{"formula": "C2Mo2NTa", "sg": "Amm2, orthorhombic", "xc": "ML-DFT-r2SCAN", "bulk resistivity at room temperature [micro-ohm cm]": 23.7}
{"formula": "Zr2Ir3Si", "sg": "R-3m", "xc": "ML-DFT-PBEsol", "bulk resistivity at room temperature [micro-ohm cm]": 39.1}
{"formula": "ScIr3", "sg": "Pm-3m", "xc": "ML-PBEsol + SOC", "bulk resistivity at room temperature [micro-ohm cm]": 24.3}
{"formula": "NaSn2Zn", "sg": "Cmcm, orthorhombic", "xc": "ML-DFT-r2SCAN", "bulk resistivity at room temperature [micro-ohm cm]": 31.1}
{"formula": "LaScC", "sg": "Fd-3m", "xc": "ML-DFT-r2SCAN", "bulk resistivity at room temperature [micro-ohm cm]": 75}
{"formula": "PtSi3Sr", "sg": "I4mm, tetragonal", "xc": "ML-DFT-r2SCAN", "bulk resistivity at room temperature [micro-ohm cm]": 21.8}
{"formula": "Bi6CN2Sc4Ta8", "sg": "Pmn2_1, orthorhombic", "xc": "ML-DFT-r2SCAN", "bulk resistivity at room temperature [micro-ohm cm]": 78}
{"formula": "Hg3Mg", "sg": "Pm-3m, cubic", "xc": "ML-PBEsol + SOC", "bulk resistivity at room temperature [micro-ohm cm]": 15.0}
{"formula": "AlCr4V", "sg": "F-43m, cubic", "xc": "ML-PBEsol + SOC", "bulk resistivity at room temperature [micro-ohm cm]": 23.9}
{"formula": "CaPtSi3", "sg": "I4mm", "xc": "ML-PBEsol + SOC", "bulk resistivity at room temperature [micro-ohm cm]": 23.0}
{"formula": "OsSi2", "sg": "P42/mnm", "xc": "ML-PBEsol + SOC", "bulk resistivity at room temperature [micro-ohm cm]": 42.2}
{"formula": "Nd5Se4", "sg": "R-3m, rhombohedral", "xc": "ML-DFT-r2SCAN", "bulk resistivity at room temperature [micro-ohm cm]": 88}